amorphous chromium-germanium-arsenic (12 at.% Cr, 17 at.% Ge and 71 at.% As) by ML-r2SCAN+rVV10 (remark: a learned potential made the glass) => average coordination number 4